Machine-learning estimates, not calculations

cubic PbSe (110)/monoclinic Ga2O3 (100)
functional: ML-r²SCAN+rVV10
work of interfacial separation: 0.5 J/m²

P42/mnm V8N(100) on C2/m NbAs2(10-1)
functional: ML-r²SCAN+rVV10
work of interfacial separation: 3.4 J/m²